Neural-network predictions for possibly hypothetical materials (not simulated directly).

Rb3AsOSe3 [Pnma] by ML-HSE06 → predicted energy band gap 2.80 eV
monoclinic S<sub>6</sub>Ta<sub>2</sub>V [No. 12] by ML-HSE06 → predicted energy band gap 0.14 eV
monoclinic F<sub>2</sub>IrO<sub>3</sub>Se [No. 11] by ML-HSE06 → predicted energy band gap 1.62 eV
orthorhombic Fe<sub>2</sub>Na<sub>3</sub>O<sub>6</sub>Sc [No. 17] by ML-HSE06 → predicted energy band gap 3.71 eV
monoclinic AlCa<sub>2</sub>Sn<sub>2</sub> [No. 12] by ML-HSE06 → predicted energy band gap 0.00 eV
cubic Br<sub>6</sub>Fr<sub>2</sub>Pu [No. 225] by ML-HSE06 → predicted energy band gap 2.23 eV
monoclinic Cl<sub>12</sub>InK<sub>4</sub>PbRb<sub>3</sub> [No. 4] by ML-HSE06 → predicted energy band gap 4.61 eV
rhombohedral Ir<sub>4</sub>MgPd<sub>4</sub>Ru<sub>4</sub> [No. 166] by ML-HSE06 → predicted energy band gap 0.00 eV
monoclinic O<sub>32</sub>RuSc<sub>8</sub>V<sub>7</sub> [No. 5] by ML-HSE06 → predicted energy band gap 2.39 eV
monoclinic ordered Sc<sub>3</sub>InTe<sub>1.5</sub>S<sub>0.5</sub> [No. 12] by ML-HSE06 → predicted energy band gap 0.00 eV
monoclinic MgO<sub>3</sub>Os [No. 15] by ML-HSE06 → predicted energy band gap 1.25 eV
cubic O<sub>6</sub>PaRa<sub>2</sub>Yb [No. 225] by ML-DD-r²SCANH with spin-orbit coupling → predicted energy band gap 5.33 eV
trigonal Mg<sub>5</sub>MnSb<sub>4</sub> [No. 156] by ML-HSE06 → predicted energy band gap 0.74 eV
orthorhombic GeLi<sub>2</sub>SSe<sub>2</sub> [No. 36] by ML-DD-r²SCANH with spin-orbit coupling → predicted energy band gap 3.49 eV
cubic BaKO<sub>6</sub>TaZr [No. 216] by ML-HSE06 → predicted energy band gap 4.14 eV
orthorhombic AgAsCuS<sub>4</sub>Sc [No. 31] by ML-HSE06 → predicted energy band gap 1.83 eV
orthorhombic C<sub>12</sub>H<sub>8</sub>Br<sub>2</sub>N<sub>4</sub>Ba [No. 58] by ML-HSE06 → predicted energy band gap 3.25 eV
orthorhombic ordered Ba<sub>1.5</sub>Ca<sub>1.5</sub>InTe<sub>2</sub>P<sub>2</sub> [No. 71] by ML-HSE06 → predicted energy band gap 0.89 eV
tetragonal ordered BaSe<sub>0.75</sub>S<sub>0.25</sub> [No. 123] by ML-HSE06 → predicted energy band gap 2.83 eV
tetragonal La<sub>2</sub>O<sub>9</sub>Sc<sub>2</sub>Ti<sub>2</sub> [No. 123] by ML-HSE06 → predicted energy band gap 1.13 eV
monoclinic CeCsNaS<sub>3</sub> [No. 11] by ML-HSE06 → predicted energy band gap 2.26 eV
monoclinic C<sub>2</sub>H<sub>3</sub>Cd<sub>2</sub>I<sub>3</sub>O<sub>5</sub>S [No. 15] by ML-HSE06 → predicted energy band gap 4.05 eV
rhombohedral Pd<sub>3</sub>SnTi<sub>8</sub> [No. 160] by ML-HSE06 → predicted energy band gap 0.00 eV
orthorhombic OW<sub>2</sub> [No. 58] by ML-HSE06 → predicted energy band gap 0.00 eV
orthorhombic CuIn<sub>3</sub>Se<sub>5</sub> [No. 21] by ML-HSE06 → predicted energy band gap 1.05 eV
LiBF4 [Cmcm] by ML-HSE06 → predicted energy band gap 10.56 eV
tetragonal Ge<sub>3</sub>Ni<sub>12</sub>Te<sub>2</sub> [No. 119] by ML-HSE06 → predicted energy band gap 0.00 eV
monoclinic HO<sub>2</sub>Y by ML-HSE06 → predicted energy band gap 5.74 eV
ZnIn2O4 [Fd-3m] by ML-GW (G₀W₀@r²SCAN) → predicted energy band gap 3.36 eV
orthorhombic CFNSSn [No. 62] by ML-HSE06+D3 → predicted energy band gap 3.65 eV
orthorhombic PdSe<sub>3</sub>Y<sub>2</sub> [No. 62] by ML-HSE06 → predicted energy band gap 0.87 eV
monoclinic MgO<sub>7</sub>P<sub>2</sub>Sr [No. 13] by ML-HSE06 → predicted energy band gap 7.20 eV